Approximate values from a learned model for known or invented materials (not first-principles results):

Task: estimate the ML-r2SCAN meta-GGA result for Ga in dilute solid solution in bcc cobalt metal.
Answer: solution energy E_sol (elemental solute reference) -0.56 eV

Q: What does ML-r2SCAN meta-GGA give for Sn in dilute solid solution in calcium metal in Im-3m, cubic?
A: The solution energy E_sol (elemental solute reference) is -1.38 eV.

Task: estimate the ML-r2SCAN meta-GGA result for Co in dilute solid solution in manganese metal in P4₁32, cubic.
Answer: solution energy E_sol (elemental solute reference) -0.22 eV

Task: estimate the ML-r2SCAN meta-GGA result for Pb in dilute solid solution in technetium in P4₁32, cubic.
Answer: solution energy E_sol (elemental solute reference) 1.39 eV